Learned estimates of DFT results for materials that may not exist (not simulated directly).

RhSrSn [P6₃mc] by ML-r²SCAN+rVV10 -> modulus of rigidity (G) 22.1 GPa
amorphous SiO₂/HfO₂ stack with an oxide layer whose cations are 75% germanium and 25% gallium by ML-r²SCAN (remark: a learned potential made the glass; this method failed a lab check; the HfO2 is largely crystalline) -> threshold-voltage change (ΔVTH) -0.006 V